Machine-learning estimates, not calculations

## TiAl(101) on an AgLaOS(001) substrate
ML-r2SCAN+rVV10 results
remark: this method failed a lab check: work of separation
ideal work of separation: 1.92 J m⁻²

## Pm-3m YB6(110) on P63/mmc SrIn2P2(10-10)
ML-r2SCAN+rVV10 results
remark: this method failed a lab check: work of separation
ideal work of separation: 1.11 J m⁻²

## VIr3(110) on a CuGaS2(101) substrate
ML-r2SCAN+rVV10 results
remark: this method failed a lab check: work of separation
ideal work of separation: 2.33 J m⁻²

## FePt(100) on a TaAs(103) substrate
ML-r2SCAN+rVV10 results
ideal work of separation: 3.15 J m⁻²

## Ba3Nb2O8(01-12) on a CuGaS2(101) substrate
ML-r2SCAN+rVV10 results
ideal work of separation: 0.9 J m⁻²

## SrGa2Te4(010) on a PdSe(100) substrate
ML-r2SCAN+rVV10 results
ideal work of separation: 0.73 J m⁻²

## VIr3(100) on a TiPtGe(100) substrate
ML-r2SCAN+rVV10 results
remark: this method failed a lab check: work of separation
ideal work of separation: 4.33 J m⁻²

## Pm-3n Nb3Sn(111) on Pm-3n Nb3Au(111)
ML-r2SCAN+rVV10 results
ideal work of separation: 4.49 J m⁻²

## P63/mmc Ta2AlC(0001) on R3m MoS2(0001)
ML-r2SCAN+rVV10 results
remark: this method failed a lab check: work of separation
ideal work of separation: 2.32 J m⁻²

## Co2FeAl(100) on a PtGe2(101) substrate
ML-r2SCAN+rVV10 results
ideal work of separation: 3.49 J m⁻²

## Ce(111) on BeO(11−20) (wurtzite structure)
ML-r2SCAN+rVV10 results
remark: this method failed a lab check: a work of adhesion's change between two substrates
ideal work of separation: 1.06 J m⁻²

## P6/mmm TiB2(0001) on F-43m InP(111)B
ML-r2SCAN+rVV10 results
remark: this method failed a lab check: work of separation
ideal work of separation: 3.83 J m⁻²

## Nb3Si2(100) on an Ag3PS4(100) substrate
ML-r2SCAN+rVV10 results
remark: this method failed a lab check: work of separation
ideal work of separation: 2.59 J m⁻²

## Cmc21 MoP2(010) on Pbcn W2C(111)
ML-r2SCAN+rVV10 results
ideal work of separation: 3.45 J m⁻²

## TiB2(10-11) on a Ga(111) substrate
ML-r2SCAN+rVV10 results
ideal work of separation: 2.58 J m⁻²

## BaMoO3(100) on a Co2MnSn(100) substrate
ML-r2SCAN+rVV10 results
ideal work of separation: 3.83 J m⁻²

## P63/mmc Ti2GaC(0001) on Pm-3m TiIr3(110)
ML-r2SCAN+rVV10 results
ideal work of separation: 5.96 J m⁻²

## NiSb2(101) on a TaB2(10-12) substrate
ML-r2SCAN+rVV10 results
ideal work of separation: 2.35 J m⁻²

## Ti(0001) on top of Pb-terminated tetragonal perovskite-structured PbTiO3(100)
ML-r2SCAN+rVV10 results
remark: this method failed a lab check: a work of adhesion's change between two substrates
ideal work of separation: 1.97 J m⁻²

## AuSn(0001) on a hexagonal Si3N4(0001) substrate
ML-r2SCAN+rVV10 results
remark: this method failed a lab check: work of separation
ideal work of separation: 2.05 J m⁻²

## TmIn3(110) on a Zr2N2S(0001) substrate
ML-r2SCAN+rVV10 results
remark: this method failed a lab check: work of separation
ideal work of separation: 1.41 J m⁻²

## P213 CoSi(110) on F-43m YNiSb(110)
ML-r2SCAN+rVV10 results
remark: this method failed a lab check: work of separation
ideal work of separation: 2.89 J m⁻²

## Zn(0001) on top of cubic perovskite-structured KTaO3(110)
ML-r2SCAN+rVV10 results
remark: this method failed a lab check: a work of adhesion's change between two substrates
ideal work of separation: 0.61 J m⁻²

## Fm-3m NbN(100) on Pm-3m Ti3AlC(100)
ML-r2SCAN+rVV10 results
ideal work of separation: 2.95 J m⁻²

## SnF3(100) on a BaZnO2(01-12) substrate
ML-r2SCAN+rVV10 results
ideal work of separation: 1.34 J m⁻²

## Nb2Se(100) on a Nb4O5(100) substrate
ML-r2SCAN+rVV10 results
ideal work of separation: 2.42 J m⁻²

## TaSe3(001) on a PtAs2(110) substrate
ML-r2SCAN+rVV10 results
remark: this method failed a lab check: work of separation
ideal work of separation: 0.75 J m⁻²

## Pm-3n V3Ge(100) on Pm-3m KZnF3(100)
ML-r2SCAN+rVV10 results
remark: this method failed a lab check: work of separation
ideal work of separation: 1.72 J m⁻²

## VB2(10-11) on an InS(100) substrate
ML-r2SCAN+rVV10 results
remark: this method failed a lab check: work of separation
ideal work of separation: 0.98 J m⁻²

## Fm-3m ZrB12(110) on Fdd2 Y3Ge5(001)
ML-r2SCAN+rVV10 results
ideal work of separation: 2.15 J m⁻²

## KBr(110) on a Sr2Ta2O7(010) substrate
ML-r2SCAN+rVV10 results
ideal work of separation: 0.48 J m⁻²

## rhombohedral Ga2O3(0001) on a Ba5Nb4O15(0001) substrate
ML-r2SCAN+rVV10 results
ideal work of separation: 1.47 J m⁻²